Compound	Symmetry	Case	Theory	Result
PdSeO3	P21/m	at 300 K	ML-r²SCAN+rVV10	phonon thermal conductivity 9.1 W/(m·K)
LiBe2AlSe4	I-4	-	ML-DFT (r2SCAN)	predicted minimum vertical gap between the valence and conduction bands 3.31 eV
ThUTc4	F-43m	-	ML-DFT (r2SCAN)	interband imaginary permittivity ε″ at 0.5 eV 137
CoMnAs2O7	P1	-	ML-r²SCAN+U and HSE06	max. energy harvesting FoM 9.62 GPa